MoCu2O5 (P21/c, #14) / ML-r²SCAN+U / mean atomic volume 12.9 Å^3/atom
IrBe2NbN4 (Pmn21) / ML-r2SCAN / largest longitudinal piezoelectric voltage constant 22 mV m/N
SnIr2Y5 (I4/mcm, #140) / ML-r2SCAN / E_coh with spin-orbit coupling 5.33 eV atom⁻¹
ordered Zn0.5Cd0.5SiAs0.5P1.5 (Pmma, #51) / ML-r²SCAN shifted to the HSE06 gap / direct absorption edge (α = 1 μm⁻¹) 2.37 eV
Au8Ag2Ru (C2/m, #12) / ML-r2SCAN / estimated electronic band gap Eg with SOC included 0.00 eV
LaRu2Zn9 (I41/amd) / ML-r2SCAN / magnetic moment 0.000 μB per atom
Na11Ti2Cu5S12 (C2/m) / ML-DD-r²SCANH with spin-orbit coupling / minimum direct energy gap less the fundamental gap with the dielectric-dependent hybrid DD-r²SCANH 0.065 eV
Au2BaSb2 (C2/m, #12) / ML-r2SCAN / Im ε_inter at ħω = 1 eV 21.9